Estimates, from a fitted model

# ML-estimated volume per atom [Å³ per atom]; ML-estimated thermal conductivity [W/(m K)]; ML-estimated highest phonon frequency [cm⁻¹]; ML-estimated bulk modulus [GPa]; ML-estimated rigidity modulus [GPa]
H₄MoNCl₆: 18.34 1.2 2100 12.0 6.2
AgZrSe2: 22.2 1.4 230 66 25
ZnRh₂Se₄: 20.0 3.9 270 95 35
TiSbRh: 18.61 14 230 139 58
ErZr₄C₄: 14.56 24 620 180 130
Nd₂Br₃N: 26.8 1.2 380 38.5 19
Sr₆Gd₂W₇SO₂₉: 14.01 1.8 910 91 39
TaAg₂Ge₂: 17.10 9 250 124 43
Ba₂Li₅Br₃F₂₄: 14.17 0.79 650 21.2 12
TlCrCl₄: 25.6 0.9 360 20.3 10
SrN₃: 15.59 2.6 2200 43.5 22
SiTe₄H₁₂O₃: 15.89 1.6 2900 10.4 5.3
Sr₂Cu₇As₆O₂₄: 12.48 2.4 920 73 37
KCd3H8Br7O4: 18.67 0.8 2100 18.6 9
GaFeCl₆: 25.4 1.7 400 14.9 9
LuCuO(AsO₄): 12.68 3.7 940 107 49
SrGaBS₄: 21.7 1.8 770 42.0 24
K2Sr(SeO3)2: 17.35 1.4 810 33.6 18
Cu₂SiOs: 12.46 23 360 202 79
MnI₂₄Fe₂Pb₈: 39.4 0.42 170 16.2 7.3
LuP2Au4: 18.01 15 300 111 28
V3ZnSiH4C4N2O10: 11.69 2.9 2500 72 31
Ca5.64Sr0.36Ag16N: 20.7 43 260 66 24
MgHOCl: 12.86 4.4 2500 40.7 27